| Compound | Space group | Case | Functional | Remark | Result |
|---|---|---|---|---|---|
| Na3SbTe5Pb5Se4 | R3m | - | ML-r2SCAN+rVV10 | - | hole mass 0.42 m_e |
| Be7Al4CdCu4S16 | Cc | - | ML-HSE | - | predicted band gap 3.51 eV |
| Hf2Ta2Al3 | P6/mmm | - | ML-r²SCAN | - | predicted band gap 0.00 eV |
| NaAsSe2 | Cc | Sn on As's site | ML-HSE | further charges may be stable | transition level above valence band (0/-1) 0.90 eV |
| VRh2Pt | Amm2 | - | ML-r²SCAN | - | plasma frequency 4.00 eV |
| B50N34H16 glass (2.915 g/cm3) | - | - | ML-r2SCAN+rVV10 | a learned potential made the glass | formation energy -0.51 eV/atom |
| ordered Na1.5Li1.5S7 | Amm2 | - | ML-r2SCAN+rVV10 | - | predicted band gap 1.66 eV |
| wolframite-type InTaO4(−111)–Ir(001) interface | - | - | ML-r2SCAN+rVV10 with HSE06 band edges | - | electron barrier 2.36 eV |
| IrSi contact on ZnO(000-1) | - | - | ML-r²SCAN | - | interface energy 0.39 J/m² |
| bilayer Ga2Te3 | - | - | ML-r2SCAN+rVV10 | this method failed a lab check | work of separation 0.256 J/m² |
| amorphous SiO2/HfO2 with an oxide layer of 50% In and 50% Mo | - | - | ML-r²SCAN | a learned potential made the glass; this method failed a lab check; the HfO2 is largely crystalline | threshold shift -0.205 V |
| Ag2ScSbO5 | Pnna | 300 K | ML-r²SCAN | - | isotopically pure lattice thermal conductivity 2.08 W/(m K) |
| fluorite-type ThO2(110)–Zn(0001) interface | - | - | ML-r2SCAN+rVV10 with HSE06 band edges | - | electron barrier 2.75 eV |
| NdCo3Si2 | P6/mmm | - | ML-r²SCAN | - | shear modulus 109 GPa |
| ScNi contact on α-Ga2O3(0001) | - | - | ML-r2SCAN with HSE06 band edges | this method failed a lab check | electron barrier -0.11 eV |
| In | Fm-3m | single palladium impurity atom | ML-r²SCAN | - | heat of solution from its element -0.55 eV |
| In0.8125Ga0.1875As0.6875P0.3125/In0.3125Al0.6875As0.9375P0.0625 on GaSb(001) | - | - | ML-HSE06 with spin–orbit coupling | this method failed a lab check | hole barrier from the first layer into the second 0.11 eV |
| BaO-terminated cubic perovskite-type BaZrO3(001)–Mo(110) interface | - | - | ML-r2SCAN+rVV10 | this method failed a lab check | work of separation 0.93 J/m² |
| Zn in Ru at 700 K | - | - | ML-r²SCAN | - | free energy of segregation to grain boundaries -0.47 eV |
| (210) NbTi2Ta2Al2Si surface | Cmcm | - | ML-r²SCAN | - | surface energy 2.42 J/m2 |
| YGaO3 | Pnma | Si_Ga | ML-r2SCAN with HSE06 band edges | further charges may be stable | transition level above valence band (+1/0) 5.80 eV |
| SnSe(010) (Cmcm) covered by CaO2(001), lattice match 2 | - | - | ML-r2SCAN+rVV10 | this method failed a lab check | work of separation 0.47 J/m² |
| Si83B8Cr5Co4 glass | - | - | ML-r²SCAN | a learned potential made the glass; the modulus is about 15% above a fully relaxed glass's | Young's modulus 106 GPa |
| (011) MgB2C2 surface | Pnnm | from the bulk band edges | ML-HSE | - | ionization energy 4.15 eV |